Machine-learning estimates, not calculations

α-W (110)/LiTl (111) stack by ML-estimated r2SCAN+rVV10 -> work per unit area to separate the interface into two free surfaces 2.4 J m⁻²
PrMg$_{2}$ (111)/Pd (110) stack by ML-estimated r2SCAN+rVV10 -> work per unit area to separate the interface into two free surfaces 4.2 J m⁻²
β-MoTe$_{2}$ (001)/Cr$_{3}$C (001) stack by ML-estimated r2SCAN+rVV10 -> work per unit area to separate the interface into two free surfaces 2.1 J m⁻²
F-43m BAs(100) on Fm-3m NaBr(100) by ML-estimated r2SCAN+rVV10 -> work per unit area to separate the interface into two free surfaces 0.2 J m⁻²
Sc$_{2}$Te$_{3}$ (001)/IrP$_{3}$ (110) stack by ML-estimated r2SCAN+rVV10 -> work per unit area to separate the interface into two free surfaces 1.5 J m⁻²
Rh (100)/KNO$_{3}$ (11$\bar{2}$0) stack by ML-estimated r2SCAN+rVV10 (remark: this method failed a lab check: work of separation) -> work per unit area to separate the interface into two free surfaces 0.8 J m⁻²
Pm-3m NdB6(111) on P-3m1 ZrTe2(0001) by ML-estimated r2SCAN+rVV10 -> work per unit area to separate the interface into two free surfaces 0.5 J m⁻²
LaAsTe (001)/La$_{2}$O$_{2}$Se (01$\bar{1}$1) stack by ML-estimated r2SCAN+rVV10 -> work per unit area to separate the interface into two free surfaces 1 J m⁻²
CaO$_{2}$ (001)/ScAlN$_{2}$ (010) [wurtzite (10-10)] stack by ML-estimated r2SCAN+rVV10 -> work per unit area to separate the interface into two free surfaces 2.5 J m⁻²
HoTl (100)/GaAs (100) stack by ML-estimated r2SCAN+rVV10 (remark: this method failed a lab check: work of separation) -> work per unit area to separate the interface into two free surfaces 3 J m⁻²
Hf (10$\bar{1}$0)/Ag (110) stack by ML-estimated r2SCAN+rVV10 -> work per unit area to separate the interface into two free surfaces 2.7 J m⁻²
AlInN$_{2}$ (110) [wurtzite (10-10)]/SrMg$_{2}$As$_{2}$ (10$\bar{1}$1) stack by ML-estimated r2SCAN+rVV10 -> work per unit area to separate the interface into two free surfaces 1.2 J m⁻²
TaO$_{2}$ (110)/GdNbO$_{4}$ (010) stack by ML-estimated r2SCAN+rVV10 (remark: this method failed a lab check: work of separation) -> work per unit area to separate the interface into two free surfaces 1.6 J m⁻²
Sn (110)/TbHg (100) stack by ML-estimated r2SCAN+rVV10 -> work per unit area to separate the interface into two free surfaces 2.4 J m⁻²
Nb$_{2}$C (100)/Mo$_{2}$C (010) stack by ML-estimated r2SCAN+rVV10 -> work per unit area to separate the interface into two free surfaces 5 J m⁻²
CrB$_{4}$ (101)/Cr$_{3}$C$_{2}$ (100) stack by ML-estimated r2SCAN+rVV10 -> work per unit area to separate the interface into two free surfaces 4.5 J m⁻²
TbHg (110)/CrB$_{4}$ (001) stack by ML-estimated r2SCAN+rVV10 -> work per unit area to separate the interface into two free surfaces 3 J m⁻²
P4132 Ta3Al2C(100) on P2/c ScNbO4(010) by ML-estimated r2SCAN+rVV10 (remark: this method failed a lab check: work of separation) -> work per unit area to separate the interface into two free surfaces 2.1 J m⁻²
ScGe$_{2}$ (021)/PrH$_{2}$ (110) stack by ML-estimated r2SCAN+rVV10 -> work per unit area to separate the interface into two free surfaces 1.6 J m⁻²
MgB$_{2}$ (10$\bar{1}$0)/Sb$_{2}$Te$_{2}$Se (0001) stack by ML-estimated r2SCAN+rVV10 (remark: this method failed a lab check: work of separation) -> work per unit area to separate the interface into two free surfaces 0.9 J m⁻²
Ti$_{5}$Al$_{2}$C$_{3}$ (0001)/WS$_{2}$ (0001) stack by ML-estimated r2SCAN+rVV10 (remark: this method failed a lab check: work of separation) -> work per unit area to separate the interface into two free surfaces 2.4 J m⁻²
Au (111) on top of Ti-terminated Mn5Si3-structured Ti$_{5}$Si$_{3}$ (0001) by ML-estimated r2SCAN+rVV10 (remark: this method has passed no lab check, and failed one on pairs that react) -> reversible work per unit area to separate the interface into two free surfaces 3.3 J m⁻²
PdCoO$_{2}$ (0001)/CrO$_{2}$ (100) stack by ML-estimated r2SCAN+rVV10 -> work per unit area to separate the interface into two free surfaces 2.2 J m⁻²
Ti$_{3}$B$_{4}$ (001)/Fe$_{3}$Si (100) stack by ML-estimated r2SCAN+rVV10 -> work per unit area to separate the interface into two free surfaces 4.4 J m⁻²